Q: What does ML-DFT-r2SCAN give for NiPd6Al5 (space group Cmmm)?
A: The ΘD is 341 K.

Task: estimate the ML-r2SCAN+rVV10 result for P4/nmm ZrSiS(001) on R-3m PtTe(0001), fit 2.
Answer: interfacial contact potential 0.08 eV

Q: What does ML-DFT-r2SCAN give for Pd5BaSe (space group P4/mmm)?
A: The minimum plasma energy ħω_p is 2.80 eV.

Q: What does ML-r2SCAN+rVV10 give for LiTmTe2 (space group #166)?
A: The energy of zero-point lattice vibrations is 21.9 meV per atom.

Q: What does ML-DFT-r2SCAN give for Y8Ag2Pd (space group #12)?
A: The ε2 at 0.75 eV excluding the intraband (Drude) term is 43.0.

Q: What does ML-r2SCAN+rVV10 shifted to the HSE06 gap give for Cs7K36Ge3Bi14P3 (space group #4)?
A: The energy at which direct absorption first reaches 10 per micrometre is 1.61 eV.

Q: What does ML-r2SCAN+U+rVV10 shifted to the HSE06 gap give for KAgCoI4 (space group C2/c)?
A: The V-number is 13.9.

Q: What does ML-DFT-r2SCAN give for Ti2WNiRh2Al2 (space group P-4m2)?
A: The width of the hyperbolic frequency range is 0.000 eV.

Q: What does ML-r2SCAN+rVV10 give for a neutral selenium vacancy (VSe) in Mg3BeCd12Se16 (space group #215)?
A: The M_tot(with vacancy) − M_tot(pristine) is -0.001 μ_B.

Q: What does ML-DFT-r2SCAN give for CaLaZrGa2Ge2 (space group #143)?
A: The ε2 at 0.5 eV excluding the intraband (Drude) term is 27.2.

Task: estimate the ML-r2SCAN+U result for CuMn2(TaO4)2 (space group #2).
Answer: magnetic transition temperature (MFA) 101 K

Task: estimate the ML-r2SCAN+rVV10 result for NbGa (space group P4/mmm).
Answer: magnetic moment 0.000 μB/atom

Task: estimate the ML-DFT-r2SCAN result for Dy (space group R-3m).
Answer: ρ0 × λ 22.1 ×10⁻¹⁶ Ω m²

Q: What does ML-DFT-r2SCAN give for Pt12ZnSn3 (space group #123)?
A: The shear-wave speed cs is 2.01 km/s.

Q: What does ML-DFT-r2SCAN give for Y2(ZrN2)3 (space group R-3c)?
A: The effective electron mass in the c direction is 0.59 m0.

Q: What does ML-DFT-r2SCAN give for K6MgF8 (space group #148)?
A: The valence-band separation Ev1 − Ev2 is 0.000 eV.